| Compound | Space group | Functional | Remark | Result |
|---|---|---|---|---|
| Fr2BaTa2O7 | #139 | ML-r²SCAN with spin–orbit coupling | - | k-linear conduction-band spin-splitting coefficient 0.0000 eV Å |
| amorphous Si53H47 (2.102 g/cc) | - | ML-r²SCAN with HSE06's shift | a learned potential made the glass; this method failed a lab check | refractive index n at λ = 633 nm 3.26 |
| RaSr2BiRu3Se3 | #1 | ML-DFT-r2SCAN | - | electrical resistivity times electron MFP 46.1 ×10⁻¹⁶ Ω m² |
| Ba5Pt6 | P-1 | ML-DFT-r2SCAN | - | second-order elastic constant C44 23.4 GPa |
| Zn15Cd2S2O23 | #33 | ML-DFT-HSE06 | - | volumetric mass density 5.24 g/cc |
| Hf3C2 | C2/m | ML-DFT-r2SCAN | - | interband part of Im ε(ω) at a photon energy of 5 eV 8.35 |
| KGaSbAs | #10 | ML-r²SCAN+rVV10 | - | magnetic moment 0.000 Bohr magnetons per atom |
| Sc2Pt2AgZn3 | #8 | ML-DFT-r2SCAN | probably metallic, and in good metals electrons carry most of the heat | glass limit of κ_lat 0.670 W/mK |